Fr2NaScBr6 (francium sodium scandium bromide) (space group No. 225)
functional: ML-r2SCAN+rVV10
m_e*: 4.3 mₑ

Fe-Ga compound Fe13Ga2 (space group No. 2), (11-2) surface
functional: ML-r2SCAN meta-GGA
E_vac − E_F: 4.76 eV

Sr2ZnSe2S (space group Cmc21), S on Se's site, in the growth that favours it most
functional: ML-r2SCAN+rVV10 with HSE06 band edges
remark: further charges may be stable
defect formation energy E^f for a mid-gap Fermi level: 0.08 eV

Ba-Ir-In compound Ba4IrIn (space group No. 15), (101) surface
functional: ML-r2SCAN meta-GGA
surface energy σ: 0.38 J m-2

MgRh/GaN (000-1) interface
functional: ML-r2SCAN with HSE06 band edges
remark: this method failed a lab check
Schottky barrier to the conduction band: 1.47 eV

ZrSi2 (021)/Ba2ZrS4 (001)
functional: ML-r2SCAN+rVV10 with HSE06 band edges
remark: this method failed a lab check
Schottky barrier to the conduction band: -0.68 eV

melt-quenched amorphous Si-Ta-O (cation ratio Si:Ta = 92:8)
functional: ML-r2SCAN+rVV10
remark: a learned potential made the glass
mass density (ρ): 2.63 g/cm3

amorphous Pt62Nb27Al11 oxynitride with 50% N
functional: ML-r2SCAN+rVV10
remark: a learned potential made the glass
mass density (ρ): 7.81 g/cm3